| Compound | Space group | Case | Method | Remark | Result |
|---|---|---|---|---|---|
| AgAuGeRaS4 | P21212 | - | ML-r2SCAN | - | shear modulus 14 GPa |
| amorphous Si0.6Zr0.26Al0.14O0.847N0.722 | - | - | ML-r2SCAN with HSE06's shift | a learned potential made the glass; this method failed a lab check | predicted Tauc band gap 3.8 eV |
| NiSb2/AlGaN2(000-1) contact | - | - | ML-r2SCAN with HSE06 band edges | this method failed a lab check | Schottky barrier to the conduction band 2.2 eV |
| Al4La3O12Sr | Im-3m | neutral missing oxygen atom, O-rich | ML-r2SCAN | - | energy of formation 0.1 eV |